At the ML-r2SCAN+U+rVV10 level, a (010)-oriented surface of gold molybdenum technetium oxide (AuMoTcO7) (space group Pmn2_1, No. 31) shows an ionization energy of 7.6 eV. According to ML-r2SCAN, the Y2SeO5(101) surface (space group I4/m, No. 87) has an ionization energy of 6.1 eV. At the ML-r2SCAN+rVV10 level, the (100) surface of PrY2O4Cl (space group P21) (remark: 4f levels left out) shows an ionization energy of 6.4 eV. At the ML-r2SCAN level, a (10-10)-oriented surface of lithium magnesium fluoride (Li2MgF4) (space group R-3, No. 148) shows an ionization energy of 8.4 eV. At the ML-r2SCAN+U+rVV10 level, a (100)-oriented surface of potassium lithium iron oxide (K2Li3Fe5O10) (space group P2_1/m, No. 11) shows an ionization energy of 3.4 eV. According to ML-r2SCAN+D4, the (130) surface of Ca2InAlS5 (space group Cmc21) has an ionization energy of 5.6 eV. According to ML-r2SCAN, the Ga2GeO5(100) surface (space group P-1, No. 2) has an ionization energy of 7.8 eV. At the ML-r2SCAN level, the CdZn7(O2)8(11-20) surface (space group R-3, No. 148) shows an ionization energy of 5.4 eV. At the ML-r2SCAN+rVV10 level, the (010) surface of Na2MgSiS4 (space group P1) shows an ionization energy of 5.5 eV. According to ML-r2SCAN+rVV10, a (1-11)-oriented surface of sodium neodymium bismuth oxide (Na15Nd12Bi7O36) (space group P1, No. 1) (remark: 4f levels left out) has an ionization energy of 4.1 eV. At the ML-r2SCAN level, a (221)-oriented surface of copper iridium platinum fluoride (Cu2IrPtF12) (space group P4/mbm, No. 127) shows an ionization energy of 7.8 eV. At the ML-r2SCAN level, the (001) surface of RbTiTaO5 (space group Pnma) shows an ionization energy of 5.6 eV. According to ML-r2SCAN+rVV10, the IrPS(100) surface (space group P2_13, No. 198) has an ionization energy of 5.3 eV. According to ML-r2SCAN, the (102) surface of RaCuGe2O6 (space group Amm2) has an ionization energy of 5.6 eV. At the ML-r2SCAN level, the Tb3Si2Se8I(110) surface (space group C2/c, No. 15) (remark: 4f levels left out) shows an ionization energy of 6.2 eV. At the ML-r2SCAN level, the Cs2CeTiAl2O8(100) surface (space group Pna2_1, No. 33) shows an ionization energy of 4.8 eV.